* In0.6875Al0.25Ga0.0625Sb/In0.625Al0.375Sb on InP(001): ML-HSE06 + spin-orbit coupling (remark: this method failed a lab check) conduction band offset of In₀.₆₂₅Al₀.₃₇₅Sb with respect to In₀.₆₈₇₅Al₀.₂₅Ga₀.₀₆₂₅Sb 0.10 eV
* Si/Si₀.₉₃₇₅Ge₀.₀₆₂₅ interface grown on Si₀.₂₅Ge₀.₇₅(001): ML-HSE06 + spin-orbit coupling (remark: this method failed a lab check) conduction band offset of Si₀.₉₃₇₅Ge₀.₀₆₂₅ with respect to Si 0.04 eV
* In0.8125Al0.1875P/In0.625Ga0.375As0.25P0.75 on InP(001): ML-HSE06 + spin-orbit coupling (remark: this method failed a lab check) conduction band offset of In₀.₆₂₅Ga₀.₃₇₅As₀.₂₅P₀.₇₅ with respect to In₀.₈₁₂₅Al₀.₁₈₇₅P -0.27 eV
* Zn0.4375Cd0.5625Se/In0.75Ga0.25P on InP(001): ML-HSE06 + spin-orbit coupling (remark: this method failed a lab check) conduction band offset of In₀.₇₅Ga₀.₂₅P with respect to Zn₀.₄₃₇₅Cd₀.₅₆₂₅Se 0.13 eV
* Si₀.₄₀₆₂₅Ge₀.₅₉₃₇₅/Si₀.₁₂₅Ge₀.₈₇₅ interface grown on GaAs(110): ML-HSE06 + spin-orbit coupling (remark: this method failed a lab check) conduction band offset of Si₀.₁₂₅Ge₀.₈₇₅ with respect to Si₀.₄₀₆₂₅Ge₀.₅₉₃₇₅ 0.08 eV
* Ga₀.₇₅Al₀.₂₅As/In₀.₆₂₅Al₀.₃₇₅As₀.₈₇₅Sb₀.₁₂₅ interface grown on GaSb(001): ML-HSE06 + spin-orbit coupling (remark: this method failed a lab check) conduction band offset of In₀.₆₂₅Al₀.₃₇₅As₀.₈₇₅Sb₀.₁₂₅ with respect to Ga₀.₇₅Al₀.₂₅As 0.07 eV
* Hg₀.₁₈₇₅Zn₀.₃₁₂₅Mg₀.₅S/AlAs₀.₃₇₅P₀.₆₂₅ interface grown on GaAs(001): ML-HSE06 + spin-orbit coupling (remark: this method failed a lab check) conduction band offset of AlAs₀.₃₇₅P₀.₆₂₅ with respect to Hg₀.₁₈₇₅Zn₀.₃₁₂₅Mg₀.₅S 0.11 eV
* In₀.₃₁₂₅Ga₀.₆₈₇₅P/AlAs₀.₆₂₅P₀.₃₇₅ interface grown on Al₀.₅₆₂₅Ga₀.₄₃₇₅P(001): ML-HSE06 + spin-orbit coupling (remark: this method failed a lab check) conduction band offset of AlAs₀.₆₂₅P₀.₃₇₅ with respect to In₀.₃₁₂₅Ga₀.₆₈₇₅P -0.45 eV
* GaAs₀.₉₃₇₅Sb₀.₀₆₂₅/Hg₀.₅Cd₀.₅Se interface grown on InAs(110): ML-HSE06 + spin-orbit coupling (remark: this method failed a lab check) conduction band offset of Hg₀.₅Cd₀.₅Se with respect to GaAs₀.₉₃₇₅Sb₀.₀₆₂₅ -0.17 eV
* GaAs/GaAs₀.₇₅P₀.₂₅ interface grown on GaAs₀.₇₅P₀.₂₅(110): ML-HSE06 + spin-orbit coupling (remark: this method failed a lab check) conduction band offset of GaAs₀.₇₅P₀.₂₅ with respect to GaAs 0.10 eV
* Si0.75Ge0.25/Si0.65625Ge0.34375 on Si(110): ML-HSE06 + spin-orbit coupling (remark: this method failed a lab check) conduction band offset of Si₀.₆₅₆₂₅Ge₀.₃₄₃₇₅ with respect to Si₀.₇₅Ge₀.₂₅ 0.03 eV
* In₀.₉₃₇₅Ga₀.₀₆₂₅As/In₀.₁₈₇₅Al₀.₈₁₂₅As₀.₅₆₂₅Sb₀.₄₃₇₅ interface grown on InAs₀.₉₃₇₅P₀.₀₆₂₅(110): ML-HSE06 + spin-orbit coupling (remark: this method failed a lab check) conduction band offset of In₀.₁₈₇₅Al₀.₈₁₂₅As₀.₅₆₂₅Sb₀.₄₃₇₅ with respect to In₀.₉₃₇₅Ga₀.₀₆₂₅As 1.16 eV